Estimates for ideal, clean interfaces

ML-predicted r2SCAN+rVV10 gives orthorhombic Ag₃Sn(001) with a tetragonal HfSiS(001) overlayer a work of interfacial separation of 0.6 J m-2.